Note: every value here is a machine-learned estimate of the named method's result; none was calculated or measured. Some random noise has been added.

The surrogate DFT-r2SCAN functional places the segregation energy per atom (most stable interface position minus a position inside the semiconductor) for substitutional S located at the Si(001)/amorphous Hf₀.₆Mg₀.₄O₁.₆ boundary (remark: an idealized interface; a learned potential made the glass) at -1.25 eV.
The entry for a defect pair of substitutional Te and a W interstitial (Te_Ge–W_i) in germanium (Ge) records the surrogate DFT-HSE06 binding energy (positive if they attract) (between neutral defects) as about 0.8 eV.
System: a single N interstitial trapped by a cluster of three B substituted next to a vacancy in diamond-cubic Ge (Fd-3m) (remark: all defects neutral); functional: surrogate DFT-HSE06; binding energy of the added interstitial: 3.95 eV.
For the Cu(001)/rock salt-structured VN(110) boundary decorated with an amount of Mg equivalent to 0.18 ML (remark: this method has passed no lab check, and failed one on pairs that react), the separation energy per unit area (after relaxation, impurity kept on the side that minimizes the energy) expected from surrogate r2SCAN+rVV10 is 2.7 J/m².
For Br on N's site next to C on Si's site in beta-Si3N4 (P63/m), the surrogate DFT-HSE06 pairing energy for neutral defects (positive if bound) is 3.55 eV.
System: the (C_i + Cr_i) complex in zincblende BN; functional: surrogate DFT-HSE06; pair binding energy (neutral pair from neutral constituents, energy released on pairing): 5.32 eV.
Here the pairing energy (isolated defects minus complex) for neutral defects for S on a lattice site paired with Au on a lattice site in Si-I is given by surrogate DFT-HSE06 as 2.13 eV.
Turning to a layer of Mg(0001) on a substrate of CrB-structured YSi(010) with an amount of Ti equivalent to 0.82 ML sandwiched between them (remark: not checked against measurements), the surrogate DFT-r2SCAN relaxed interfacial work of separation amounts to about 2.1 J/m².
The table lists the surrogate DFT-HSE06 complex binding energy for neutral defects (isolated defects minus complex) for Se on O's site next to interstitial Cl in alpha-quartz GeO2 (P3121) as 0.8 eV.
Estimated work of separation for Y-ended aluminium diboride-structured YB₂(112̄1) coated with RuAl(110), with 2.8 S atoms per square nanometre at the boundary (remark: not checked against measurements) (surrogate DFT-r2SCAN): 1.2 J/m².
Surrogate DFT-r2SCAN predicts the work of adhesion (energy per area to part the interface into relaxed surfaces, leaving the impurity where the energy is lower) for the Re(0001)/rock salt-structured NbN(001) interface with 4.1 B atoms per square nanometre (remark: not checked against measurements) to be about 3.3 J/m².
Surrogate DFT-HSE06 | a H_Si-Cd_Ge pair in zinc blende SiGe (an ordered alloy) | E_bind for neutral pair from neutral constituents (positive = bound) | 1.9 eV
As for one C atom in an interstitial position at the boundary between Ge(111) and a film of NiSi (remark: an idealized interface), the segregation energy (minimum dopant energy over interface sites minus its energy within the semiconductor) with surrogate DFT-r2SCAN comes out at about -1.5 eV.
Turning to a layer of Ni(001) on a substrate of In₂O₃(110) (bixbyite type) with B at a coverage of 0.58 ML sandwiched between them (remark: not checked against measurements), the surrogate DFT-r2SCAN work of separation amounts to 2.3 J/m².
The surrogate DFT-HSE06 prediction for the E_bind (energy cost of separating the pair) for neutral pair from neutral constituents of the Ruᵢ–P(N) complex in zinc-blende boron nitride is 1.0 eV.
In the case of a complex of one vacancy and two Al and one Mg on adjoining lattice sites in diamond-cubic Ge (Fd-3m), the overall cluster binding energy (all species neutral, positive when more stable than the fully separated parts) from surrogate DFT-HSE06 is about 2.19 eV.
For the Eb (positive if bound) for neutral pair from neutral constituents of the complex formed by a tin dopant on an indium site and the tungsten interstitial in ZB indium phosphide, surrogate DFT-HSE06 yields -0.33 eV.
